Estimates, from a fitted model

For each compound: ML-estimated atomic volume Ω [Å³]; ML-estimated temperature of fusion [kelvin]; ML-estimated bulk modulus B [GPa]
MoW2O7, 12.0, 1634, 206
orthorhombic PbReNO4 (Pmn21, No. 31), 15.6, 836, 26.9
Lu4Ge6Ir7, 16.6, 2201, 186
La2KCuS4, 25, 1478, 49.8
Li0.81Cs0.19InSe2, 27, 1145, 32.6
ZnNa6Ge2, 26, 837, 23.0
In0.1Ga0.9As, 23, 1332, 72
ZrAs0.75P0.25Ru, 16.0, 2128, 186
Ga5Pb, 21, 420, 52
Ca9K5B7O21F2, 13.5, 1639, 75
orthorhombic AlK2NaAs2 (Ibam, No. 72), 27, 1073, 26.5
Cu9Sn2B6O22, 10.7, 1374, 89
CH6S4N4, 12.8, 331, 10.5
Ni8RhS8 (Fm-3m), 14.2, 1334, 117
Hf0.1Zr0.9, 23, 1903, 93
fluorine, 15.2, 78.0, 4.01
CaF5Sc, 13.7, 1293, 67
Rb2Ru8O13 (P21/m), 12.3, 1507, 150
orthorhombic WZn (Cmcm, No. 63), 15.0, 1715, 199
Fe2Zn2Ca3Se2O5, 14.8, 1659, 89
KH2C3ClO3, 13.1, 500, 14.6
Mo3CuK4O12, 16.1, 1121, 39.4
IrEu2LiS6, 20, 1459, 72
CsYTe2O6, 18.8, 1223, 32.6
SiAsPt, 16.8, 1449, 163
MgH12C6Br2Ni4, 11.1, 639, 23.2
Pr3ReB3Pt9, 16.0, 1800, 181
Ir3MnS6, 17.3, 1585, 120
BS4N2Cl2O4F4, 17.0, 299, 10.2
MgAg2SiTe4, 30, 996, 40.9
Ba2YWO6, 14.8, 2420, 146
GdSiPt, 19.1, 2007, 138